Estimates for ideal, clean interfaces

cubic ZnS (100) on Si (110) by ML-r²SCAN+rVV10 → ideal work of separation (W_sep) 1.6 J m-2